# Neural-network predictions for possibly hypothetical materials (not first-principles results)

ML-r2SCAN+rVV10 with HSE06 band edges predicts that P4$_{2}$/mnm TiO$_{2}$ (110) contacted by C2/c Cu$_{6}$Sn$_{5}$ (001), fit 4 (remark: this method failed a lab check) has an n-type barrier height of 0.4 eV. ML-r2SCAN+rVV10 with HSE06 band edges predicts that Fm-3m ThP(100) on I4/mmm PbF4(001) (remark: this method failed a lab check) has an n-type barrier height of -0.1 eV. ML-r2SCAN+rVV10 with HSE06 band edges predicts that P6/mmm YSi2(10-10) on I4/mmm Sr4As2O(001) (remark: this method failed a lab check) has an n-type barrier height of 0.8 eV. ML-r2SCAN+rVV10 with HSE06 band edges gives F$\bar{4}$3m AlAs (110) contacted by Fm$\bar{3}$m TaN (100) (remark: this method failed a lab check) an n-type barrier height of 1.1 eV. ML-r2SCAN+rVV10 with HSE06 band edges gives P2/c ScTaO$_{4}$ (11$\bar{1}$) contacted by Pm$\bar{3}$m HoTl (110) (remark: this method failed a lab check; 4f levels left out) an n-type barrier height of 0.9 eV. ML-r2SCAN+rVV10 with HSE06 band edges gives Pmc2$_{1}$ AlGaN$_{2}$ (010) [wurtzite (10-10)] contacted by P6/mmm TaB$_{2}$ (10$\bar{1}$2) (remark: this method failed a lab check) an n-type barrier height of 1.8 eV. ML-r2SCAN+rVV10 with HSE06 band edges gives Fm$\bar{3}$m GeTe (111) contacted by I4/mmm Pt$_{2}$Si (112) (remark: this method failed a lab check) an n-type barrier height of 0.4 eV. ML-r2SCAN+rVV10 with HSE06 band edges gives P6222 NbGe2(10-10) on P63mc ZnO(11-20) (remark: this method failed a lab check) an n-type barrier height of 0.0 eV. ML-r2SCAN+rVV10 with HSE06 band edges predicts that I4/mmm Sr$_{2}$ZnN$_{2}$ (110) contacted by Pm$\bar{3}$m NbRh$_{3}$ (100) (remark: this method failed a lab check) has an n-type barrier height of 0.0 eV. ML-r2SCAN+rVV10 with HSE06 band edges gives P2$_{1}$/c Pb$_{2}$O$_{3}$ (10$\bar{1}$) contacted by P6$_{3}$/mmc Re (0001) (remark: this method failed a lab check) an n-type barrier height of 0.4 eV. ML-r2SCAN+rVV10 with HSE06 band edges predicts that P6$_{3}$mc BeO (11$\bar{2}$0) contacted by Im$\bar{3}$m Mo (111) (remark: this method failed a lab check) has an n-type barrier height of 4.7 eV. ML-r2SCAN+rVV10 with HSE06 band edges gives Pmc2$_{1}$ AlInN$_{2}$ (100) [wurtzite (11-20)] contacted by R$\bar{3}$m PdCoO$_{2}$ (0001) (remark: this method failed a lab check) an n-type barrier height of 0.9 eV. ML-r2SCAN+rVV10 with HSE06 band edges predicts that P2$_{1}$3 ZrOS (110) contacted by P$\bar{3}$m1 Ag$_{2}$F (01$\bar{1}$1) (remark: this method failed a lab check) has an n-type barrier height of 1.7 eV. ML-r2SCAN+rVV10 with HSE06 band edges gives Fm$\bar{3}$m CdO (100) contacted by I4/mmm Mn$_{3}$Ga (001) (remark: this method failed a lab check) an n-type barrier height of -1.1 eV. ML-r2SCAN+rVV10 with HSE06 band edges gives Fd$\bar{3}$m Si (110) contacted by Fm$\bar{3}$m HfC (100), fit 2 (remark: this method failed a lab check) an n-type barrier height of 0.5 eV. ML-r2SCAN+rVV10 with HSE06 band edges gives C2/m Ni3Sn4(001) on Fm-3m NaF(100), fit 2 (remark: this method failed a lab check) an n-type barrier height of 3.4 eV. ML-r2SCAN+rVV10 with HSE06 band edges gives P2$_{1}$/c La$_{2}$Si$_{2}$O$_{7}$ (011) contacted by Fm$\bar{3}$m Ni (100) (remark: this method failed a lab check) an n-type barrier height of 3.6 eV. ML-r2SCAN+rVV10 with HSE06 band edges gives F$\bar{4}$3m YNiBi (110) contacted by Pm$\bar{3}$m HfIr$_{3}$ (110) (remark: this method failed a lab check) an n-type barrier height of 0.2 eV. ML-r2SCAN+rVV10 with HSE06 band edges gives Fm-3m Au(111) on P4/mmm K2PtCl4(001) (remark: this method failed a lab check) an n-type barrier height of 2.4 eV. ML-r2SCAN+rVV10 with HSE06 band edges predicts that I41/amd YSi2(001) on R3m BaTiO3(11-20) (remark: this method failed a lab check) has an n-type barrier height of 0.2 eV. ML-r2SCAN+rVV10 with HSE06 band edges predicts that Immm LiC (011) contacted by Cmcm Hf$_{3}$AlN (001) (remark: this method failed a lab check) has an n-type barrier height of 0.5 eV. ML-r2SCAN+rVV10 with HSE06 band edges predicts that P6$_{3}$/m Ba$_{4}$Ta$_{2}$O$_{9}$ (10$\bar{1}$0) contacted by P4/mmm MnIr (110), fit 2 (remark: this method failed a lab check) has an n-type barrier height of 2.7 eV. ML-r2SCAN+rVV10 with HSE06 band edges predicts that Pm-3m SmRh(110) on I41/amd ZrGeO4(110) (remark: this method failed a lab check; 4f levels left out) has an n-type barrier height of 1.3 eV. ML-r2SCAN+rVV10 with HSE06 band edges predicts that Fm$\bar{3}$m CaSe (100) contacted by I4/mmm TiAl$_{3}$ (112) (remark: this method failed a lab check) has an n-type barrier height of 0.8 eV.